Estimates for ideal, clean interfaces

Crystal & Method & Separation work [J/m^2] \\
\hline
TiC(100) on a ZrIr$_{3}$(100) substrate & estimated r2SCAN+rVV10 & 4.01 \\
Mo$_{2}$N(100) on an Ag(110) substrate & estimated r2SCAN+rVV10 & 2.28 \\